Neural-network predictions for real and hypothetical materials.

Task: estimate the ML-r2SCAN result for Ba₃Sr₂Pt₂ in C2/m.
Answer: interband ε2 (5 eV) 3.63

Q: What does ML-r2SCAN give for Ca2Ga2Co6As in P63mc?
A: The transverse sound speed is 2.69 km/s.

Task: estimate the ML-r2SCAN result for Y2PbO4 in Cmce.
Answer: distance to the next conduction band 0.59 eV

Task: estimate the ML-r2SCAN result for SrNi3Au in P21/m.
Answer: bulk over shear modulus 2.37